Calculated results with some random noise added

Crystal	Symmetry	Case	Functional	Remark	Result
wurtzite AlN	P63mc	substitutional Ca on the Al site and substitutional Li on the Al site on neighbouring sites	approximate HSE06	-	fixed-charge binding energy (q = 0) 1.39 eV
wurtzite GaN	-	complex of one Fe atom in place of a host Ga atom and an extra N atom between lattice sites at nearest-neighbour separation	approximate HSE06	-	+2/+1 level relative to the VBM 0.32 eV
B3 AlAs	-	Al vacancy paired with the As vacancy	approximate HSE06	v_Al can rearrange into a lower defect	binding energy when E_F lies at the conduction band's bottom 0.75 eV
monoclinic HfO2	-	H interstitial paired with Ti at a site normally held by Hf at nearest-neighbour distance	approximate HSE06	-	binding energy of the pair in charge state -2 0.22 eV
4H-SiC	-	single B atom replacing C and the Ga-on-Si substitution on neighbouring sites	approximate HSE06	-	complex binding energy for total charge -2 -0.21 eV
monoclinic ZrO2	-	Si at a site normally held by Zr and a single Ge atom replacing Zr side by side	approximate HSE06	-	transition level above valence band (0/-2) 3.99 eV
diamond cubic Si	-	Sb_Si-H_i pair	approximate HSE06	-	binding energy in the neutral charge state 1.36 eV
alpha-quartz SiO2	P3221	single Ge atom replacing Si and substitutional Ge on the Si site on neighbouring sites	approximate HSE06	Ge_Si–Ge_Si(-2) has rearranged away from the named sites; some electrons of Ge_Si–Ge_Si(-2) may be the host's own; the host may rearrange around Ge_Si–Ge_Si(-2)	binding energy of the -2 complex 0.52 eV